Task: estimate the ML-r²SCAN result for tetragonal Al2 Pd9 Ta1 in P4/mmm.
Answer: density of states at the Fermi level 0.318 per eV per atom